Output of a DFT surrogate for real and hypothetical materials (not first-principles results):

According to ML-r²SCAN, Na$_{2}$PdF$_{4}$ (P2$_{1}$/c, No. 14) (temp. 300 K) has a frequency below which heat is carried (50%) of 47.7 cm-1.
According to ML-r²SCAN+U, Cr4PtPbO5F8 (C2) (at 300 K) has a frequency below which heat is carried (50%) of 61.7 cm-1.
At the ML-r²SCAN+U level, Rb3Ti3MoF15 (Ccce) (at 300 K) shows a frequency below which heat is carried (50%) of 84.3 cm-1.
At the ML-r²SCAN+rVV10 level, MgZnSi$_{2}$As$_{4}$ (I$\bar{4}$, No. 82) (temp. 300 K) shows a frequency below which heat is carried (50%) of 46.2 cm-1.
At the ML-r²SCAN level, Rb$_{3}$YO$_{3}$ (C2/m, No. 12) (temp. 300 K) shows a frequency below which heat is carried (50%) of 39.8 cm-1.
At the ML-r²SCAN level, C$_{13}$H$_{14}$Co (Pc, No. 7) (temp. 300 K) shows a frequency below which heat is carried (50%) of 45.8 cm-1.
According to ML-r²SCAN, CuPaGeS$_{4}$ (Cmc2$_{1}$, No. 36) (temp. 300 K) has a frequency below which heat is carried (50%) of 35.3 cm-1.
According to ML-r²SCAN, KNdS2 (R-3m) (at 300 K) has a frequency below which heat is carried (50%) of 61.9 cm-1.
At the ML-r²SCAN+rVV10 level, ZnGaSnP$_{3}$ (R$\bar{3}$m, No. 166) (temp. 300 K) shows a frequency below which heat is carried (50%) of 53.2 cm-1.
At the ML-r²SCAN level, Cs$_{3}$GaO$_{3}$ (C2/m, No. 12) (temp. 300 K) shows a frequency below which heat is carried (50%) of 31.2 cm-1.
According to ML-r²SCAN+U, NaF2 (P42/mnm) (at 300 K) has a frequency below which heat is carried (50%) of 86.7 cm-1.
According to ML-r²SCAN, RaSrZn$_{2}$F$_{8}$ (I$\bar{4}$, No. 82) (temp. 300 K) has a frequency below which heat is carried (50%) of 33.8 cm-1.
According to ML-r²SCAN, AcGaO$_{3}$ (Pnma, No. 62) (temp. 300 K) has a frequency below which heat is carried (50%) of 59.4 cm-1.
According to ML-r²SCAN, Ba$_{2}$Cu$_{2}$Zn$_{2}$O$_{5}$ (C2/m, No. 12) (temp. 300 K) has a frequency below which heat is carried (50%) of 39.9 cm-1.
According to ML-r²SCAN+U, TmLiO$_{3}$ (Pnma, No. 62) (temp. 300 K) has a frequency below which heat is carried (50%) of 63.3 cm-1.
At the ML-r²SCAN level, Sc$_{3}$CHS$_{2}$ (R3m, No. 160) (temp. 300 K) shows a frequency below which heat is carried (50%) of 117 cm-1.
According to ML-r²SCAN, Gd3FeAlO7 (P63) (at 300 K) has a frequency below which heat is carried (50%) of 43.0 cm-1.
According to ML-r²SCAN+rVV10, Cs$_{4}$Ru$_{2}$OCl$_{10}$ (I4/mmm, No. 139) (temp. 300 K) has a frequency below which heat is carried (50%) of 24.5 cm-1.
According to ML-r²SCAN, CaMgAl4O8 (I-4) (at 300 K) has a frequency below which heat is carried (50%) of 75.9 cm-1.
At the ML-r²SCAN level, Cu3GaAl2O6 (P-3m1) (at 300 K) shows a frequency below which heat is carried (50%) of 94 cm-1.
According to ML-r²SCAN, Zn3Be12GeSe16 (Pm) (at 300 K) has a frequency below which heat is carried (50%) of 61.3 cm-1.
At the ML-r²SCAN level, Tl$_{4}$TePtO$_{6}$ (Fddd, No. 70) (temp. 300 K) shows a frequency below which heat is carried (50%) of 34.6 cm-1.
At the ML-r²SCAN level, RbNaGeO$_{3}$ (C2/c, No. 15) (temp. 300 K) shows a frequency below which heat is carried (50%) of 53.8 cm-1.
According to ML-r²SCAN, SrAl3SnO4F7 (R-3) (at 300 K) has a frequency below which heat is carried (50%) of 93 cm-1.